Calculated results with some random noise added

HfZrO4 (Pc), complex of a Si_Hf substitution and a vacant Zr site, an ordered alloy
functional: approximate HSE06
remark: Si_Hf–v_Zr(0) can rearrange into a lower defect; the host may rearrange around Si_Hf–v_Zr(0); Si_Hf–v_Zr can rearrange into a lower defect; v_Zr(0) can rearrange into a lower defect; the host may rearrange around v_Zr(0); v_Zr can rearrange into a lower defect
binding energy when E_F lies at the host's own trapped hole's level: 0.28 eV

monoclinic ZrO2 (P21/c), one Ti atom in place of a host Zr atom paired with a vacancy left by a missing O atom at nearest-neighbour distance
functional: approximate HSE06
complex binding energy for total charge +1: 1.09 eV

α-quartz SiO2, nearest-neighbour pair of As substituting for Si and interstitial F
functional: approximate HSE06
remark: F_i(+1) can rearrange into a lower defect; F_i can rearrange into a lower defect
pair binding energy for a Fermi level at the valence band's top: -0.83 eV

monoclinic HfO2, S on O's site next to interstitial Li
functional: approximate HSE06
remark: S_O–Li_i(+5) may not be converged; a level of S_O–Li_i may be missing
charge-conserving binding energy for S_O(+4) + Li_i(+1) → S_O–Li_i(+5): -0.74 eV

4H-SiC, P occupying one Si site paired with the P_Si substitutional defect at nearest-neighbour distance
functional: approximate HSE06
binding energy (positive if they attract) (P_Si(+1) + P_Si(+1) + 2 e⁻ → P_Si–P_Si(0)): -0.68 eV

diamond cubic Si (Fd-3m), Ga_Si-Li_i pair
functional: approximate HSE06
binding energy (positive if they attract) (Fermi level at the conduction band's bottom): 0.18 eV

zinc-blende GaAs, first-neighbour pair formed by H at an interstitial site and the Cu-on-Ga substitution
functional: approximate HSE06
binding energy associated with Cu_Ga(-2) + H_i(+1) → Cu_Ga–H_i(-1): 1.15 eV